# Predictions of a model fitted to DFT (not simulated directly)

ML-r²SCAN gives CPH (P-4m2, #115) a cohesive energy of 4.32 eV/atom.
ML-r2SCAN+rVV10 predicts that Ba2InTe4 (P-1, #2) has a cohesive energy of 3.81 eV/atom.
ML-r²SCAN predicts that Gd2Mn3W2O12 (I4_1/acd, #142) has a cohesive energy of 6.25 eV/atom.
ML-r²SCAN predicts that Zn2TlMo (P4/mmm, #123) has a cohesive energy of 2.47 eV/atom.
ML-r²SCAN predicts that Zr2NbGa2 (P4/mbm, #127) has a cohesive energy of 5.26 eV/atom.
ML-r²SCAN gives Mg3W2Pd18 (Fd-3m, #227) a cohesive energy of 4.42 eV/atom.
ML-r²SCAN predicts that LuTaN2 (Pnma) has a cohesive energy of 7.14 eV/atom.
ML-r²SCAN gives CsK2OsO4 (I-4m2) a cohesive energy of 4.25 eV/atom.
ML-r²SCAN gives Zn2AlCr3S8 (R-3m, #166) a cohesive energy of 4.02 eV/atom.
ML-r²SCAN predicts that ScW2Re2C4 (P63mc) has a cohesive energy of 7.50 eV/atom.
ML-r²SCAN predicts that CaLa5Ag6 (Cmmm, #65) has a cohesive energy of 3.50 eV/atom.
ML-r²SCAN gives Cu2PTe3 (Imm2, #44) a cohesive energy of 2.97 eV/atom.
ML-r²SCAN gives Na3LuTe3 (P2_13, #198) a cohesive energy of 3.33 eV/atom.
ML-r²SCAN predicts that Ba4SrBi3Zn3NbO15 (P6_3mc, #186) has a cohesive energy of 4.90 eV/atom.
ML-r²SCAN gives MgPt3Cu2 (Cmmm, #65) a cohesive energy of 4.86 eV/atom.
ML-r²SCAN gives Ba2ZrSnF12 (R-3m) a cohesive energy of 5.24 eV/atom.